| Compound | Space group | Method | Cohesive energy per atom [eV atom⁻¹] |
|---|---|---|---|
| Hf2Ga | P63/mmc | ML-r²SCAN | 5.56 |
| Ca2GaPN4 | P21 | ML-r²SCAN | 4.78 |
| Sr2WO4S | Pbcm | ML-r²SCAN | 5.96 |
| Eu20H20F6PS12 | P1 | ML-r2SCAN+rVV10 | 4.15 |
| Y3Sc3RhSi2 | R3m | ML-r²SCAN | 5.05 |
| Y5P2 | C2/c | ML-r²SCAN | 4.93 |
| CsHg2O2Cl | P6222 | ML-r2SCAN+rVV10 | 2.59 |
| Ca3Mn2O5 | R-3m | ML-r²SCAN | 5.38 |
| In3Nb2Fe8Ga2 | I-4 | ML-r²SCAN | 4.17 |
| C7H5KOS | C2/c | ML-r2SCAN+rVV10 | 5.04 |
| LiZn8In4N16 | P4/mmm | ML-r²SCAN | 3.45 |
| Ta12Al3V3Ga19 | P4/m | ML-r²SCAN | 4.98 |